Estimated by a model fitted to DFT

ML-predicted DFT-HSE06 predicts that a pair made of the Cr interstitial and a B substitutional on Ga in wurtzite GaN in #186 (remark: shallow levels aren't counted) has a trap level E_t − E_v (0/+1) of 2.58 eV.
estimated DFT-HSE06 predicts that Be on Hf's site next to interstitial N in monoclinic HfO2 in P21/c (remark: shallow levels aren't counted) has a trap level E_t − E_v (0/+1) of 2 eV.